Surrogate-model predictions

{"formula": "trigonal Ta2N(0001)/cubic NdCd(111) interface", "xc": "ML-r2SCAN+rVV10", "work of separation (WoS) [J/m2]": 3.5}